Estimates for ideal, clean interfaces

ML-r2SCAN+rVV10 run on KH(100)/hexagonal ZnS(101̄0) [4H polytype] interface finished: separation work = 0.81 J m-2
ML-r2SCAN+rVV10 run on Pb(111)/Li₂O(111) interface (remark: this method failed a lab check: a work of adhesion's change between two substrates) finished: ideal work of separation (W_sep) = 0.35 J m-2